Estimates from a network trained on simulations for real and hypothetical materials (not calculations).

According to ML-r2SCAN, AgY<sub>3</sub>SiS<sub>7</sub> in #173 has a hole eff. mass of 1.42 m_e.
At the ML-r²SCAN+rVV10 level, Ga<sub>2</sub>ZnGeN<sub>4</sub> in #31 shows a hole eff. mass of 1.24 m_e.
At the ML-r²SCAN+rVV10 level, CdSi<sub>2</sub>HgSb<sub>3</sub>P in #5 shows a hole eff. mass of 0.250 m_e.
At the ML-r²SCAN, averaged at 300 K, over all directions level, Al<sub>7</sub>Co<sub>3</sub>O<sub>12</sub> in #162 shows a mean hole effective mass m<sub>h</sub>* of 5.0 m_e.
At the ML-r2SCAN level, Ca<sub>3</sub>B<sub>2</sub>N<sub>4</sub> in #71 shows a hole eff. mass of 0.92 m_e.
At the ML-r2SCAN level, AlMgCaPN<sub>4</sub> in #144 shows a hole eff. mass of 2.37 m_e.
According to ML-r2SCAN, RuTaAs in #216 has a hole eff. mass of 0.64 m_e.
At the ML-r²SCAN+rVV10 level, NpSrNa<sub>2</sub>Br<sub>8</sub> in #157 shows a hole eff. mass of 9.6 m_e.
According to ML-r²SCAN+rVV10, without spin-orbit coupling, averaged at 300 K, over all directions, AlGe<sub>2</sub>Se in #194 has a mean hole effective mass m<sub>h</sub>* of 0.38 m_e.
According to ML-r²SCAN+rVV10, C<sub>15</sub>H<sub>16</sub>N<sub>2</sub>O<sub>4</sub>S in #2 has a hole eff. mass of 10.6 m_e.
At the ML-r2SCAN level, B<sub>2</sub>WS<sub>4</sub> in #160 shows a hole eff. mass of 0.72 m_e.
At the ML-r²SCAN+rVV10 level, Cs2Fe3Te4Se4 in C2221 shows a hole eff. mass of 2.28 m_e.
At the ML-r²SCAN+rVV10 level, C4H10N3O5P in P-1 shows a hole eff. mass of 12.4 m_e.
According to ML-r2SCAN, potassium dodecahydro-closo-dodecaborate in #202 has a hole eff. mass of 14.7 m_e.
According to ML-r²SCAN+rVV10, C<sub>20</sub>H<sub>16</sub>Cl<sub>2</sub>O<sub>8</sub> in #2 has a hole eff. mass of 7.2 m_e.
According to ML-r2SCAN, Li<sub>4</sub>Na<sub>2</sub>CsB<sub>7</sub>O<sub>14</sub> in #2 has a hole eff. mass of 14.4 m_e.
According to ML-HSE06 with spin-orbit coupling where it matters, averaged at 300 K, over all directions, ZnSeSbAl in #9 has an average hole effective mass (HSE06) of 0.38 m_e.
According to ML-r²SCAN+rVV10, VAlCa<sub>3</sub>Ba<sub>3</sub>P<sub>6</sub> in #1 has a hole eff. mass of 4.1 m_e.
At the ML-r2SCAN level, Ca<sub>2</sub>KNaH<sub>6</sub> in #8 shows a hole eff. mass of 2.99 m_e.
According to ML-r²SCAN+rVV10, RbBaP in #198 has a hole eff. mass of 1.30 m_e.
According to ML-r2SCAN, InCaRbF<sub>6</sub> in #74 has a hole eff. mass of 5.7 m_e.
At the ML-r²SCAN+rVV10 level, H8C14SN6O in P-1 shows a hole eff. mass of 5.0 m_e.
According to ML-r²SCAN, averaged at 300 K, over all directions, ZnCa<sub>15</sub>S<sub>16</sub> in #111 has a mean hole effective mass m<sub>h</sub>* of 1.42 m_e.
According to ML-r2SCAN, NaLuC<sub>2</sub>O<sub>6</sub> in #15 has a hole eff. mass of 3.8 m_e.